Estimates from a network trained on simulations for known or invented materials:

Calculations on Y2IrZn (P21/m) with ML-r²SCAN yield an intensity reflection coefficient at 450 nm of 47.8 %.
With ML-r²SCAN+rVV10, we obtain for CuSnS3 (P-1) an intensity reflection coefficient at 450 nm of 25.3 %.